Estimates for ideal, clean interfaces

Compound; Functional; Remark; Work of separation [J/m²]
NbAs(001)/ThOTe(001); ML-predicted r2SCAN+rVV10; this method failed a lab check: work of separation; 1.68